Machine-learning estimates for possibly hypothetical materials

ML-r2SCAN run on Ag5SbSe4 (Cmc21) finished: density = 6.8 g/cm³
ML-r²SCAN+U shifted to the HSE06 gap run on RbTiBr2F2 (Cmmm) finished: onset of direct absorption at 10 per μm = 5.0 eV